Estimated by a model fitted to DFT

With ML-estimated r²SCAN+rVV10, we obtain for Rh(001) bonded to MgCO$_{3}$(10$\bar{1}$4) (remark: this method failed a lab check: a work of adhesion's change between two substrates) an ideal work of separation (W$_{sep}$) of 0.7 J m-2.

Calculations on Ca$_{2}$SiO$_{4}$(100)/rhombohedral CuAlO$_{2}$(01$\bar{1}$2) with ML-estimated r²SCAN+rVV10 yield a separation work of 0.7 J m-2.

With ML-estimated r²SCAN+rVV10, we obtain for LaOF(001)/Ba$_{2}$CaWO$_{6}$(110) a separation work of 1.3 J m-2.

Calculations on BaAg$_{5}$(0001)/CaMg$_{2}$As$_{2}$(0001) with ML-estimated r²SCAN+rVV10 (remark: this method failed a lab check: work of separation) yield a separation work of 1 J m-2.

With ML-estimated r²SCAN+rVV10, we obtain for Mo$_{3}$B$_{2}$(100)/K$_{3}$Sb(10$\bar{1}$0) (remark: this method failed a lab check: work of separation) a separation work of 1.1 J m-2.

With ML-estimated r²SCAN+rVV10, we obtain for Pd(001) bonded to Ca-terminated CaZrO$_{3}$(010) (remark: this method failed a lab check: a work of adhesion's change between two substrates) an ideal work of separation (W$_{sep}$) of 1.3 J m-2.

With ML-estimated r²SCAN+rVV10, we obtain for Rh(111)/SrSn(001) a separation work of 2.4 J m-2.

Calculations on PtGe$_{2}$(010)/Ti$_{3}$AlC(110) with ML-estimated r²SCAN+rVV10 yield a separation work of 4 J m-2.